Surrogate-model predictions

{"compound": "A15 Nb3Te(110)/β-KBiS2(10-14)", "method": "estimated r²SCAN+rVV10", "remark": "this method failed a lab check: work of separation", "work of separation [J/m²]": 2.68}
{"compound": "tetragonal MnPd(110)/cubic TiIr3(110)", "method": "estimated r²SCAN+rVV10", "work of separation [J/m²]": 4.23}
{"compound": "hexagonal MoN(10-11)/fcc Ag(111)", "method": "estimated r²SCAN+rVV10", "work of separation [J/m²]": 2.13}
{"compound": "trigonal Sc2C(0001)/zinc-blende AlSb(111)A", "method": "estimated r²SCAN+rVV10", "remark": "this method failed a lab check: work of separation", "work of separation [J/m²]": 2.03}